# Properties predicted by machine learning for known or invented materials (not calculations)

ML-r2SCAN with HSE06 band edges predicts that zinc-site aluminum in monoclinic MgZn₂Se₃ (#9) (remark: further charges may be stable) has a (+1/0) donor level above the valence band of 2.78 eV.
ML-HSE06 hybrid DFT gives hydrogen-site calcium in monoclinic Ag₂H₁₃C₂₃N₇ (#14) (remark: further charges may be stable) a (+1/0) donor level above the valence band of 1.32 eV.
ML-DD-RSH-CAM predicts that interstitial zinc in cubic ZnSe (#216) (remark: further charges may be stable) has a (+1/0) donor level above the valence band of 2.61 eV.
ML-HSE06 hybrid DFT gives interstitial H in SnO2 (P42/mnm) (remark: further charges may be stable) a (+1/0) donor level above the valence band of 2.84 eV.
ML-HSE06 hybrid DFT predicts that interstitial oxygen in monoclinic C₁₀H₁₂CuN₂O₈S₂ (#14) (remark: further charges may be stable) has a (+1/0) donor level above the valence band of 0.54 eV.
ML-r2SCAN with HSE06 band edges gives oxygen-site nitrogen in monoclinic Ge(TeO₃)₂ (#14) (remark: further charges may be stable) a (+1/0) donor level above the valence band of 1.28 eV.
ML-HSE06 hybrid DFT predicts that interstitial oxygen in orthorhombic TiO₂ (#60) (remark: further charges may be stable) has a (+1/0) donor level above the valence band of 1.36 eV.
ML-HSE06 hybrid DFT gives silicon-site phosphorus in tetragonal Ag₂ZnSiTe₄ (#82) (remark: further charges may be stable) a (+1/0) donor level above the valence band of 0.76 eV.